Estimates, from a fitted model

For each compound: ML-estimated Debye temperature [kelvin]; ML-estimated average atomic volume [Å³]; ML-estimated melting point [kelvin]
Br2Cl18Cs6TeW3: 128 31 719
In0.93Fe1.07MnGa: 297 15.1 1121
Ag2SnSrTe4: 144 31 1038
BaCu2P2S2Sn: 288 22 1213
La2Ni2F: 222 20 1311
Mn2RhSi: 409 12.8 1682
BPdSc: 401 13.6 1773
As2Ge2Na: 245 23 883